# Surrogate-model predictions for known or invented materials (not simulated directly)

At the ML-HSE06 with spin–orbit coupling level, Zn0.25Cd0.75S0.8125Se0.1875/In0.875Al0.125As on GaSb(001) (remark: this method failed a lab check) shows a barrier height for holes going from Zn₀.₂₅Cd₀.₇₅S₀.₈₁₂₅Se₀.₁₈₇₅ to In₀.₈₇₅Al₀.₁₂₅As of -0.96 eV.
According to ML-DFT-r2SCAN, SrMg6Au4 in P-6m2 has a shear modulus of 22.1 GPa.
According to ML-r2SCAN+rVV10, Hf₀.₄₁Zr₀.₃₁Si₀.₂₈O₂ glass (remark: a learned potential made the glass) has a mass per unit volume of 6.16 g/cm^3.
According to ML-DFT-PBEsol, Nb₅Rh₆Sn in Cmmm, no. 65 has an intrinsic resistivity at 300 K of 49 micro-ohm cm.
At the ML-DFT-r2SCAN level, MnPdAuZn in I4̄m2, no. 119 shows an unscreened plasma frequency of 5.42 eV.
According to ML-DFT-r2SCAN, Ti₁₂Ta₅Gd₁₆O₂(1 0 0) surface in P4̄3m, no. 215 has a surface energy per unit area of 1.22 J m⁻².
According to an ML model of the study of adsorption in HSE06+D4 (starting from r2SCAN's structures), BaLaPd(0 1 0) surface in Cmmm, no. 65 has a HSE06-D4 adsorption energy of CO of -1.54 eV.
According to ML-r2SCAN+rVV10, Ga₂Si₂HgCO₁₀ in Fmm2, no. 42 has a bulk modulus B_0 of 99 GPa.
At the ML model of a dielectric-dependent hybrid with spin–orbit coupling level, AgTaO₃/PbTiO₃ on a (001) PrScO₃ substrate (remark: this method failed a lab check) shows a barrier height for electrons going from AgTaO₃ to PbTiO₃ of -0.38 eV.
At the ML-DFT-r2SCAN level, ZrO₂ with a Cu₃Pd metal gate (remark: a learned potential made the glass) shows a rigid work of separation of 1.17 J m⁻².
At the ML-r2SCAN+rVV10 level, NaF(100) (Fm3̄m) on top of BaSnO₃(100) (Pm3̄m), coincidence cell 3 (remark: this method failed a lab check) shows an interface separation energy of 0.99 J m⁻².
At the ML-r2SCAN+rVV10 level, Pm-3m NdHg(110) on P42/mnm IrO2(100) (remark: this method failed a lab check) shows an interface separation energy of 3.93 J m⁻².
According to ML-r2SCAN with HSE06 band edges, F_{Te} in ZnBe₃Te₄ in P4̄3m, no. 215 (in the growth that favours it most) (remark: further charges may be stable) has a formation energy for E_F in the middle of the band gap of 2.60 eV.
According to ML-DFT-HSE06, Fe₆ON₂S₄F in Cmc2₁, no. 36 has a conduction-band effective mass of 3.6 m_e.
At the ML-DFT-r2SCAN level, amorphous SiO2/HfO2 with an oxide layer of 75% Al and 25% Pb (remark: a learned potential made the glass; this method failed a lab check; the HfO2 is largely crystalline) shows a change in threshold voltage of -0.209 V.
At the ML-r2SCAN+U+rVV10 level, NaCa₂HgCl₈ in P2/m, no. 10 shows a conduction-band effective mass of 12.7 m_e.
According to ML-DFT-r2SCAN, Rb₂Sb₄O₁₁ in C2/m, no. 12 has a hole mass of 8.6 m_e.
At the ML-r2SCAN, quasi-harmonic to first order level, Sr₂La₄BiAsSO₁₀ in Fmm2, no. 42 shows a direction-averaged linear expansion coefficient α_L(300 K) computed with the r2SCAN functional of 10.5 ppm/K.
At the ML-DFT-r2SCAN level, SiO₂/HfO₂ (amorphous, oxide dipole layer with Th/Lu = 75/25) (remark: a learned potential made the glass; this method failed a lab check; the HfO2 is largely crystalline) shows a change in threshold voltage of -0.329 V.
At the ML-r2SCAN+rVV10 level, La₂₁In₂Ga₈As₃₁(1 2 2̄) surface in P1̄, no. 2 (from the bulk band edges) shows an ionisation energy of 4.14 eV.
According to ML-DFT-HSE06, FeAuCo in F4̄3m, no. 216 has a predicted bandgap energy of 0.00 eV.
According to ML-DFT-r2SCAN, the (11-21) surface of AlZr in P6/mmm has a work function Φ of 3.85 eV.
At the ML model of the study of a defect (r2SCAN+rVV10, against HSE06's band edges) level, Cl on S's site in Sb3PSe3S3 in P-1 (remark: further charges may be stable) shows a ΔH_f of the defect at E_F = E_VBM + E_g/2 in its most favorable growth limit of 0.47 eV.
According to ML-r2SCAN and r2SCAN+rVV10, Be₂Si₂SbP₃ in C2, no. 5 has a static relative permittivity of 10.8.